Estimated by a model fitted to DFT

surrogate r2SCAN+rVV10 gives CdP2(110) covered by ferroelectric orthorhombic ZrO2(210) an ideal work of separation of 0.98 J m⁻².
surrogate r2SCAN+rVV10 predicts that Cu2ZnSiS4(010) covered by CaH2(001) has an ideal work of separation of 0.99 J m⁻².
surrogate r2SCAN+rVV10 predicts that a W(110) coating on SrF2(111) (fluorite structure) (remark: this method failed a lab check: a work of adhesion's change between two substrates) has an ideal work of separation of 0.62 J m⁻².
surrogate r2SCAN+rVV10 predicts that LaOCl(001) covered by InVO4(001) has an ideal work of separation of 0.78 J m⁻².
surrogate r2SCAN+rVV10 gives Pm-3m CsCl(110) on Pnma Nd2S3(101) an ideal work of separation of 0.52 J m⁻².
surrogate r2SCAN+rVV10 predicts that P63/mmc Hf(10-11) on P6/mmm YB2(11-20) has an ideal work of separation of 3.56 J m⁻².
surrogate r2SCAN+rVV10 gives Si(100) covered by Co2AlSi2(01-11) (remark: this method failed a lab check: work of separation) an ideal work of separation of 2.52 J m⁻².
surrogate r2SCAN+rVV10 predicts that a Ti(0001) coating on MoN(10−10) (δ-MoN structure) (remark: this method has passed no lab check, and failed one on pairs that react) has an ideal work of separation of 4.96 J m⁻².